compound  theory  remark  Schottky barrier Φ_n [eV]
EuSi₂/SiGe(110) Schottky contact  ML-r²SCAN with HSE06 band edges  this method failed a lab check  0.81